Properties predicted by machine learning for possibly hypothetical materials (not first-principles results):

crystal	space group	method	mean electron mass [m_e]
orthorhombic Al2RhLaO6	Cmc21	ML-r2SCAN, without spin-orbit coupling, over all directions	2.18
monoclinic MoAl2Zr2Se5S4	P21/c	ML-r2SCAN+rVV10	1.54
Sc2Tl3Ni3IrCl18	P-4m2	ML-r2SCAN+U+rVV10	8.3
Zr2PtRhBi2	Pm	ML-r²SCAN	0.81
tetragonal HgK2SiS4	I-42m	ML-r2SCAN+rVV10	0.42
monoclinic MgN2I2	C2/m	ML-r2SCAN+rVV10	0.88
monoclinic BiSr3P	P21/c	ML-r2SCAN+rVV10	0.167
hexagonal GeAs2O7	P63/m	ML-r²SCAN	0.44
Ag2HgZnF4	I-42m	ML-r²SCAN	0.60
triclinic Pd3SnI4Br2	P-1	ML-r2SCAN+rVV10	0.84
rhombohedral In2LiRbCl8	R-3	ML-r2SCAN+rVV10	0.61
monoclinic ZnF2SeCl2	C2/c	ML-r2SCAN+rVV10	1.93
Mn2Be2B4S5O5	P-1	ML-r²SCAN	3.1
triclinic Mn3YSiSb4O18	P-1	ML-r2SCAN+U	4.3
FrTl2Cl3	I4/mmm	ML-r2SCAN+rVV10	0.53
trigonal Mn2CaCl6	P-31m	ML-r2SCAN+U+rVV10	4.7
triclinic TaFrSiS5	P-1	ML-r2SCAN+rVV10	0.65
orthorhombic BaSbN2Cl	Cmcm	ML-r2SCAN+rVV10	0.48
monoclinic Hg3Ga4Tl3Na3K4Te9	C2/m	ML-r2SCAN+rVV10	0.35
AgCuFeH6	C2/c	ML-r2SCAN+U	1.25
monoclinic In3AgSb2Se2	C2	ML-r²SCAN	0.050
trigonal RhPt2RbSe6	P-31m	ML-r2SCAN+rVV10	0.68
monoclinic CuH5C10N2F3	C2/m	ML-r2SCAN+rVV10	13.2
triclinic C24H28Co2	P-1	ML-r2SCAN+rVV10	6.7